Estimated by a model fitted to DFT

## o-hafnium dioxide [Pca21, No. 29], F–As defect pair (F(O)–As(Hf))
ML-HSE06 hybrid DFT results
remark: shallow levels aren't counted
(2+/0) transition level below the conduction band: 2.93 eV